Formula & Symmetry & Functional & Remark & Result \\
\hline
amorphous Ge37Se19Ta44 & - & ML-r2SCAN+rVV10 & a learned potential made the glass & tensile modulus 98 GPa \\
MgW8O24 & I-42m & ML-r2SCAN+U & - & estimated band gap 0.0 eV \\